Estimates for ideal, clean interfaces

estimated r²SCAN+rVV10 run on hexagonal Nb2AlC(0001) deposited on CsCl-type PrHg(110) finished: work of separation (WoS) = 2.85 J/m²